Source of all values: a machine-learned model estimating the named method's output, not calculations or measurements. Some random noise has been added.

This section concerns the nearest-neighbour configuration of a substitutional Zn atom and an interstitial Nb atom in Ge, whose neutral-state binding energy in ML-predicted HSE06 is about 1.54 eV.
As for a single Ni interstitial and F at an interstitial site in adjacent positions in the MgO (Fm-3m) lattice, the neutral complex binding energy with ML-predicted HSE06 comes out at 4.4 eV.
Evaluating the best-site segregation energy (interface minus semiconductor interior) for a single Te atom replacing Si in the interfacial region of RhSi (FeSi type)/Si(110) (remark: an idealized interface) with ML-predicted r2SCAN gives -2.1 eV.
ML-predicted r2SCAN puts the energy of segregation (dopant at the optimal interface site minus dopant in the semiconductor) for the Er (hcp)/Si(111) heterointerface hosting one Cl atom in an interstitial position (remark: an idealized interface) at -7.0 eV.
For reference, the ML-predicted HSE06 neutral complex binding energy for a defect pair in SiGe (F-43m) with Ba substituting for Ge next to interstitial Ta is 2.7 eV.
Note that the ML-predicted r2SCAN interfacial segregation energy for a substitutional Be atom at the buried interface of HfMo2 (relaxed from COD 1522747)-covered Si(001) (remark: an idealized interface) is -2.1 eV.
Within ML-predicted HSE06, the neutral binding energy (referenced to the two isolated neutral defects, positive if pairing is favoured) for interstitial H in the first coordination shell of the Zr_Ge substitutional defect in SiGe (F-43m) comes to about 1.6 eV.
We report the ML-predicted r2SCAN interface segregation energy for substitutional N on the Si site at the plane of contact between Ta2Co (relaxed from COD 1524529) and Si(001) (remark: an idealized interface) as about -2.5 eV.
Question: For one N atom in an interstitial position placed at the Cu-on-Ge(110) interface (remark: an idealized interface), what is the dopant segregation energy in ML-predicted r2SCAN? Answer: about -1.5 eV.
In ML-predicted HSE06, the neutral-pair binding energy associated with a complex of a substitutional Sn atom and N on a host lattice site at nearest-neighbour separation in Ge (Fd-3m) is about 0.86 eV.
Modelling interstitial vanadium located at the Si(001)/amorphous Sc0.9Al0.1O1.5 boundary (remark: an idealized interface; a learned potential made the glass) with ML-predicted r2SCAN, one finds that the segregation energy (negative when the best interface site is more stable than a site inside the semiconductor) is -1.99 eV.
In the ML-predicted r2SCAN+rVV10 description of RuAl(110)/β-gallia-type Al2O3(100) with 10.2 atoms of Si per square nanometre between film and substrate (remark: this method failed a lab check: a work of adhesion's change between two substrates), the relaxed interfacial work of separation is 0.34 J/m².
